Surrogate-model predictions

At the ML-predicted r²SCAN+rVV10 level, a Pd$_{2}$B(110) [Pnnm]/W(111) [Pm$\bar{3}$n] stack shows an interfacial work of separation of 4.32 J/m².

According to ML-predicted r²SCAN+rVV10, Pnnm NiSb2(101) on P63/mmc PtSb(10-11) has an interfacial work of separation of 1.7 J/m².

At the ML-predicted r²SCAN+rVV10 level, a TmN(100) [Fm$\bar{3}$m]/MgBr$_{2}$(0001) [P$\bar{3}$m1] stack shows an interfacial work of separation of 0.35 J/m².

According to ML-predicted r²SCAN+rVV10, a Hf(0001) [P6$_{3}$/mmc]/VRh$_{3}$(111) [Pm$\bar{3}$m] stack has an interfacial work of separation of 5.31 J/m².